At the ML-r²SCAN level, a V_Mn^0 center in Mn3Co2Ge5 (C2/m) (Mn-rich chemical potentials) shows an E_form of 0.80 eV.

According to ML-r²SCAN+rVV10, cubic Hg3S2Cl2(100)/cubic MgTe2(100) (remark: this method failed a lab check) has a work of separation per unit area of 0.64 J m⁻².

According to ML-r²SCAN+rVV10 with HSE06 band edges, P21/m Bi2In4S9(100) on R3m BaTiO3(11-20), fit 2 has a valence-band offset (Bi2In4S9 minus BaTiO3) of 1.01 eV.

At the ML-r²SCAN level, the interface between MgSc and amorphous HfO2 (remark: a learned potential made the glass) shows a work of separation with slabs frozen at the interface geometry of 2.83 J m⁻².

According to ML-r²SCAN+rVV10 with HSE06 band edges, hexagonal HfB2(10-11) on top of rhombohedral LaAlO3(10-14) (remark: this method failed a lab check) has a Schottky barrier height for electrons of 1.22 eV.

At the ML-r²SCAN level, Zn9In24Co4Si8Ni3 (P-3m1) shows a bulk modulus B0 of 75 GPa.

At the ML-DD-RSH-CAM level, a V_Bi center in CsKEu2Bi2 (P4mm) (remark: further charges may be stable) shows an acceptor ionization energy (0/1-) of 1.98 eV.

According to ML-r²SCANh, Sr2PbHfO6 (P21/c) (remark: without LO-TO splitting) has a maximum zone-center phonon frequency (no LO-TO splitting) of 724 cm^-1.

According to ML-HSE06 with spin–orbit coupling, the InxGa1−xAs (x = 0.1875)/InxAl1−xP (x = 0.6875) heterojunction grown on AlAs0.6875Sb0.3125(001) (remark: this method failed a lab check) has a conduction-band offset (In0.6875Al0.3125P minus In0.1875Ga0.8125As) of 0.61 eV.

According to ML-r²SCAN, the (001) facet of BaSrTi2Nb2O6 (Amm2) has a surface energy γ of 0.99 J m⁻².

According to ML-r²SCAN, a solid solution of rhodium in copper at a temperature of 900 K has a grain-boundary segregation free energy ΔG_seg of -0.13 eV.

At the ML-r²SCAN+rVV10 level, Y3As2Se (I4/mmm) shows a formation energy from the elements of -1.96 eV atom⁻¹.